Rough figures, taken from calculations and perturbed at random

Compound	Symmetry	Case	Theory	Remark	Result
3C-SiC	#216	silicon–carbon divacancy	approximate HSE06	v_Si can rearrange into a lower defect	E_bind (V_C[0] + V_Si[-] -> (V_C-V_Si)[-], positive if bound) 3.81 eV
diamond-cubic Ge	#227	Bi on a lattice site adjacent to As on a lattice site	approximate HSE06	-	E_bind (neutral pair from neutral constituents, positive if bound) 0.52 eV
2H-MoS2	P63/mmc	Cl on S's site next to a vacancy of S	approximate HSE06	Cl_S–v_S(+1) has its parts in two layers	E_bind (EF at the VBM, positive if bound) -0.48 eV
MgO	Fm-3m	Sc on Mg's site next to Sc on Mg's site	approximate HSE06	-	E_bind (EF at midgap, positive if bound) -0.48 eV
alpha-quartz SiO2	P3221	C on O's site next to Ge on Si's site	approximate HSE06	C_O–Ge_Si(+2) has rearranged away from the named sites; C_O–Ge_Si can rearrange into a lower defect	E_bind (C_O[2+] + Ge_Si[0] -> (C_O-Ge_Si)[2+], positive if bound) 1.47 eV
diamond cubic Si	Fd-3m	In on Si's site next to interstitial Si	approximate HSE06	-	E_bind (neutral pair from neutral constituents, positive if bound) 1.51 eV
β-Ga2O3	C2/m	F on O's site next to Ge on Ga's site	approximate HSE06	-	E_bind (F_O[+] + Ge_Ga[+] + 2 e⁻ -> (F_O-Ge_Ga)[0], positive if bound) -0.18 eV
monoclinic InGaZnO4	#10	oxygen–gallium divacancy, chemically ordered alloy	approximate HSE06	v_Ga can rearrange into a lower defect	E_bind (EF at the CBM, positive if bound) 2.04 eV
α-quartz GeO2	P3121	P on Ge's site next to Y on Ge's site	approximate HSE06	Y_Ge can rearrange into a lower defect	E_bind (neutral pair from neutral constituents, positive if bound) 5.4 eV
hexagonal GaN	-	P-on-N substitution adjacent to an In-on-Ga substitution	approximate HSE06	-	E_bind (In_Ga[0] + P_N[0] -> (In_Ga-P_N)[0], positive if bound) -0.42 eV
2H-WSe2	#194	W vacancy adjacent to a Cl-on-Se substitution	approximate HSE06	-	E_bind (Cl_Se[+] + V_W[2-] -> (Cl_Se-V_W)[-], positive if bound) 2.07 eV
rutile SnO2	P42/mnm	Ga on Sn's site next to a vacancy of O	approximate HSE06	-	E_bind (EF at the CBM, positive if bound) 0.62 eV